Output of a DFT surrogate for real and hypothetical materials

With ML-r²SCAN, we obtain for BeZnS₂ [#33] a dE_g/dP of -3 meV/GPa.

Calculations on BiVO3 [Immm] with ML-r²SCAN yield a dE_g/dP of -17 meV/GPa.

With ML-r2SCAN+U, we obtain for Mo₂SrBr₈ [#71] a dE_g/dP of -59 meV/GPa.

Calculations on GaInAg₂Se₄ [#2] with ML-r²SCAN yield a dE_g/dP of 36 meV/GPa.

Calculations on CoSr₆N₅ [#193] with ML-r²SCAN yield a dE_g/dP of -12 meV/GPa.

With ML-r2SCAN+rVV10, we obtain for Sr5H4N2O5Pb [P21/c] a dE_g/dP of 10 meV/GPa.

Calculations on AgSiF5 [R32] with ML-r²SCAN yield a dE_g/dP of -1 meV/GPa.

Calculations on Ti₅Li₇O₁₂ [#1] with ML-r2SCAN+U yield a dE_g/dP of -26 meV/GPa.

Calculations on Be₃Y₂Ca₂O₈ [#109] with ML-r²SCAN yield a dE_g/dP of 2 meV/GPa.

Calculations on Dy3Se2Cl5 [Pnma] with ML-r²SCAN (remark: 4f levels left out) yield a dE_g/dP of -8 meV/GPa.

With ML-r²SCAN, we obtain for ordered Hg₀.₅Zn₀.₅F₂ [#36] a dE_g/dP of -5 meV/GPa.

With ML-r2SCAN+U, we obtain for Bi₂SrO₄ [#12] a dE_g/dP of -48 meV/GPa.

With ML-r²SCAN, we obtain for Mg4B2Te6O25 [P-3] a dE_g/dP of 48 meV/GPa.

With ML-r2SCAN+U, we obtain for Ca2MnF6 [P42/mnm] a dE_g/dP of -16 meV/GPa.

With ML-r²SCAN, we obtain for RhYO₃ [#62] a dE_g/dP of 7 meV/GPa.

With ML-r²SCAN, we obtain for CrNb8Mo3O32 [P1] a dE_g/dP of 9 meV/GPa.